All results below come from a machine-learned surrogate that estimates what the named method would give; none is a calculation or measurement. Some random noise has been added.

The value we adopt for the ML-estimated HSE pairing energy (neutral defects, positive if bound) of the Na_{Ge}–B_{Ge} center in germanium (Ge) is 1.3 eV.
For the E_b for neutral pair from neutral constituents (isolated defects minus complex) of the complex formed by chromium on the silicon site and lithium on the silicon site in zinc-blende SiGe (an ordered alloy), ML-estimated HSE yields 0.5 eV.
Note on a substitutional manganese impurity at the silicon site neighboring aluminum at an interstitial site in zinc-blende Si0.5Ge0.5 (compositionally ordered alloy): pair binding energy (neutral defects, positive = bound) with ML-estimated HSE is 2.54 eV.
For reference, the ML-estimated HSE Eb (neutral defects, positive if bound) for the chromium interstitial next to the sulfur interstitial (Cr_i–S_i) in zinc blende SiGe (F-43m, cubic, ordered alloy) is 1.2 eV.
With ML-estimated HSE, the full dissociation energy (cost of separating the cluster into a vacancy and individual dopants, all neutral) for the vacancy-centred Ga2SnV cluster in diamond cubic silicon (Fd-3m) is about 3.83 eV.
The predicted binding energy (positive if they attract) (between neutral defects) for a Se substitutional paired with Au in an interstitial position (Se_Ge–Au_i) in diamond-cubic germanium (No. 227), using ML-estimated HSE, is about 0.84 eV.
Turning to Mn on Ge's site next to interstitial Sc in zinc-blende SiGe (F-43m, an ordered alloy), the ML-estimated HSE E_bind (> 0 is attractive) for neutral defects amounts to 2.3 eV.
The attachment energy (one extra neutral interstitial joining a neutral cluster, positive if bound) that ML-estimated HSE assigns to a single silver interstitial held at the vacancy-centred Sn4V cluster in Si is about 1.6 eV.
